crystal & space group & theory & B [GPa] \\
\hline
SrAuSb & P6$_{3}$/mmc, hexagonal & ML-r2SCAN+rVV10 & 50 \\